Predictions of a model fitted to DFT for possibly hypothetical materials

With ML-r2SCAN+U, we obtain for the (010) surface of K2MgNb2O7 (C2/c) an ionization potential of 4.87 eV.
With ML-r2SCAN+D4, we obtain for BiAsO3(001) surface (#4) an ionization potential of 5.78 eV.
Calculations on V2Te2O11(001) surface (#12) with ML-r2SCAN+U+rVV10 yield an ionization potential of 8.42 eV.
With ML-r2SCAN+rVV10, we obtain for the (0001) surface of Be3Ga2Se6 (R-3m) an ionization potential of 5.11 eV.
With ML-DFT (r2SCAN), we obtain for CsUO3Br(001) surface (#11) an ionization potential of 6.59 eV.
Calculations on NaLi3TiTeSe3(100) surface (#62) with ML-r2SCAN+rVV10 yield an ionization potential of 5.31 eV.
With ML-r2SCAN+rVV10, we obtain for KMg2Sc2AsS4(31-2) surface (#12) an ionization potential of 4.40 eV.
With ML-r2SCAN+rVV10, we obtain for MgAsS3(100) surface (#12) an ionization potential of 6.56 eV.